A fitted model's guesses for materials that may not exist (not first-principles results)

When W5Si3(100) (I4/mcm) on a B6P(10-11) (R-3m) substrate is calculated with ML-r2SCAN+rVV10 with HSE06 band edges (remark: this method failed a lab check), the electron barrier height is 1.32 eV. We ran ML-r2SCAN+rVV10 with HSE06 band edges on Im-3m W(110) on R-3m KLaO2(10-14) (remark: this method failed a lab check) and found that its electron barrier height is 1.71 eV. When TiN(100) (Fm-3m) on a Cu2CdGeSe4(001) (I-42m) substrate is calculated with ML-r2SCAN+rVV10 with HSE06 band edges (remark: this method failed a lab check), the electron barrier height is -0.11 eV. When Cu3Al(001) (Pmmn) on a Ge2Sb2Te5(0001) (P-3m1) substrate is calculated with ML-r2SCAN+rVV10 with HSE06 band edges (remark: this method failed a lab check), the electron barrier height is 0.02 eV.